Machine-learning estimates, not calculations

surrogate r2SCAN+rVV10 predicts that a MoB(001) (I41/amd)/ZnO(10-10) (P63mc) junction (remark: this method failed a lab check: work of separation) has a W_sep of 1.7 J/m2. surrogate r2SCAN+rVV10 gives Pm-3m FeCo(110) on Fd-3m MgCu2(110) a W_sep of 3.3 J/m2. surrogate r2SCAN+rVV10 gives a ZrSiSe(001) (P4/nmm)/Ni3Si(100) (Pm-3m) junction a W_sep of 2.1 J/m2. surrogate r2SCAN+rVV10 predicts that a BaZrO3(100) (Pm-3m)/FeSi(100) (P213) junction has a W_sep of 2.5 J/m2. surrogate r2SCAN+rVV10 gives a CaUO4(01-12) (R-3m)/LiH(100) (Fm-3m) junction a W_sep of 0.7 J/m2. surrogate r2SCAN+rVV10 gives a BaNb4O6(001) (P4/mmm)/NdS(100) (Fm-3m) junction a W_sep of 2.1 J/m2. surrogate r2SCAN+rVV10 gives an YGe(001) (Cmcm)/Ba2Nb5O9(001) (P4/mmm) junction a W_sep of 1.4 J/m2. surrogate r2SCAN+rVV10 predicts that a NbB(111) (Cmcm)/Bi(0001) (R-3m) junction has a W_sep of 1.4 J/m2. surrogate r2SCAN+rVV10 predicts that Im-3m Fe(100) on Fm-3m Th(100) has a W_sep of 3.6 J/m2. surrogate r2SCAN+rVV10 predicts that a NbAs(103) (I41md)/MgCu2(100) (Fd-3m) junction has a W_sep of 2.2 J/m2. surrogate r2SCAN+rVV10 gives a Ta2AlC(0001) (P63/mmc)/YPt2(110) (Fd-3m) junction a W_sep of 4.5 J/m2. surrogate r2SCAN+rVV10 predicts that a RhSi(110) (P213)/BaSrTi2O6(100) (I4mm) [perovskite (110)] junction (remark: this method failed a lab check: work of separation) has a W_sep of 1.4 J/m2. surrogate r2SCAN+rVV10 gives a Mg(10-11) (P63/mmc)/Ca2Si(001) (Pnma) junction (remark: this method failed a lab check: work of separation) a W_sep of 1.1 J/m2. surrogate r2SCAN+rVV10 predicts that a Li(110) (Im-3m)/HoHg(110) (Pm-3m) junction has a W_sep of 1.5 J/m2. surrogate r2SCAN+rVV10 gives an AlInN2(110) (Pmc21) [wurtzite (10-10)]/NdSF(001) (P4/nmm) junction a W_sep of 1 J/m2. surrogate r2SCAN+rVV10 gives an YSF(10-10) (P63/mmc)/BeTe(110) (F-43m) junction a W_sep of 0.7 J/m2.